According to an ML model of the study of adsorption in HSE06 (starting from r²SCAN+rVV10's structures), a (114) slab of copper germanide Cu3Ge (No. 139) has a ΔE_ads(CO) at the HSE06 level of -0.6 eV.

According to ML-RPBE, a (112) slab of nickel copper silicide NiCuSi2 (No. 47) has a H adsorption energy (RPBE) of -0.2 eV.

At the ML-RPBE level, a (100) slab of SrFeTeO6 (No. 29) shows a Cl adsorption energy (RPBE) of 0.2 eV.

At the ML model of the study of adsorption in HSE06+D4 (starting from r²SCAN+rVV10's structures) level, a (201) slab of Sr-Pd-Cu compound Sr3PdCu (No. 11) shows a HSE06-D4 adsorption energy of CO of -1.2 eV.

According to ML-DFT (r2SCAN), the (111) surface of HfPt3 (Pm-3m) has a DFT-r2SCAN CO adsorption energy of -1.6 eV.

At the ML model of the study of adsorption in HSE06 (starting from r²SCAN+rVV10's structures) level, a (104) slab of Sr-La-Ag compound SrLa4Ag5 (No. 123) shows a DFT-HSE06 adsorption energy of atomic hydrogen of -0.7 eV.

According to ML-RPBE, a (10-1) slab of C3H7N5O6 (No. 2) has a H adsorption energy (RPBE) of 0.2 eV.

According to ML-RPBE, the (100) surface of DyAlO3 (Pnma) has a C adsorption energy (RPBE) of 4.5 eV.

At the ML-RPBE level, a (10-10) slab of Tm-Sc-Bi compound TmScBi2 (No. 164) shows a Cl adsorption energy (RPBE) of -2.2 eV.

At the ML model of the study of adsorption in HSE06+D4 (starting from r²SCAN+rVV10's structures) level, a (101) slab of platinum germanide PtGe2 (No. 58) shows a HSE06+D4 adsorption energy of oxygen of 0.7 eV.

According to ML-RPBE, a (021) slab of barium silicide BaSi2 (No. 63) has a H adsorption energy (RPBE) of -0.1 eV.

According to ML-DFT (r2SCAN), the (101) surface of Zr4PdC2 (Cmcm) has a F adsorption energy (r2SCAN) of -3.0 eV.

At the ML-RPBE level, a (101) slab of Mg-Cd-Ni-Rh compound Mg3Cd2Ni2Rh5 (No. 123) shows a C adsorption energy (RPBE) of 1.6 eV.

At the ML model of the study of adsorption in HSE06+D4 (starting from r²SCAN's structures) level, a (112) slab of technetium manganese boride Tc2MnB (No. 63) shows a HSE06-D4 adsorption energy of CO of -2.4 eV.

At the ML model of the study of adsorption in HSE06 (starting from r²SCAN's structures) level, a (010) slab of Rh3Sb2I2 (No. 12) shows a ΔE_ads(CO) at the HSE06 level of -1.3 eV.

According to ML-RPBE, the (111) surface of Os3As4S2 (P21/c) has a C adsorption energy (RPBE) of 2.5 eV.

According to ML-BEEF-vdW, on RPBE's structures, the (010) surface of CaScNi (Cmcm) has a ΔE_ads of S* (DFT, BEEF-vdW) of -3.1 eV.

At the ML-RPBE level, a (103) slab of Er12MgGe3S8 (No. 71) shows a N adsorption energy (RPBE) of -0.5 eV.

At the ML model of the study of adsorption in HSE06+D4 (starting from r²SCAN+rVV10's structures) level, a (100) slab of GeSbSe (No. 12) shows a HSE06+D4 adsorption energy of sulfur of 0.6 eV.

According to ML-RPBE, a (0001) slab of cobalt nickel silicide Co3NiSi10 (No. 164) has a Cl adsorption energy (RPBE) of -0.5 eV.

According to ML-DFT (r2SCAN), a (001) slab of La-In compound LaIn5 (No. 71) has an O adsorption energy (r2SCAN) of -0.7 eV.

According to ML-DFT (r2SCAN), a (012) slab of manganese palladium telluride MnPd2Te6 (No. 24) has a H adsorption energy (r2SCAN) of 0.2 eV.

According to ML-DFT (r2SCAN), a (010) slab of SiAuSn8 (No. 21) has a DFT-r2SCAN NH3 adsorption energy of -0.7 eV.

According to ML-RPBE, a (100) slab of cerium niobium oxide Ce4Nb2O (No. 119) has a N adsorption energy (RPBE) of -2.6 eV.

According to an ML model of the study of adsorption in HSE06+D4 (starting from r²SCAN's structures), a (001) slab of Nb-Cr-Ru compound Nb6CrRu (No. 139) has a HSE06+D4 adsorption energy of hydrogen of -1.1 eV.

At the ML-DFT (r2SCAN) level, a (001) slab of platinum tantalum selenide Pt4TaSe (No. 8) shows an O adsorption energy (r2SCAN) of 1.9 eV.

According to an ML model of the study of adsorption in HSE06 (starting from r²SCAN+rVV10's structures), the (100) surface of SrMg3H8Br16 (Pn-3) has a ΔE_ads(CO) at the HSE06 level of -0.2 eV.

At the ML model of the study of adsorption in HSE06+D4 (starting from r²SCAN's structures) level, a (001) slab of copper sulfide Cu3S2 (No. 11) shows a HSE06+D4 adsorption energy of hydrogen of 0.0 eV.

According to an ML model of the study of adsorption in HSE06+D4 (starting from r²SCAN's structures), a (10-12) slab of Nb-V-Pb-W compound Nb12V6PbW12 (No. 164) has a HSE06+D4 adsorption energy of sulfur of -3.8 eV.

At the ML model of the study of adsorption in HSE06+D4 (starting from r²SCAN's structures) level, a (13-1) slab of Co-Rh compound Co5Rh (No. 12) shows a HSE06-D4 adsorption energy of CH3 of 0.4 eV.

According to an ML model of the study of adsorption in HSE06 (starting from r²SCAN's structures), a (100) slab of Mg-Ni-Ag compound Mg5NiAg4 (No. 123) has a DFT-HSE06 adsorption energy of atomic oxygen of -1.4 eV.

According to an ML model of the study of adsorption in HSE06+D4 (starting from r²SCAN's structures), a (100) slab of francium platinum antimonide Fr2PtSb (No. 38) has a HSE06-D4 adsorption energy of OH of -0.5 eV.